C₁₂H₁₁N₃S₇ (P1̄) was studied in ML-r²SCAN+SOC, where its r²SCAN energy gap with spin-orbit interaction equals 1.83 eV.

Within ML-r²SCAN, VCo₈ (I4/mmm) is found to have a spin polarization of the current of 19 %.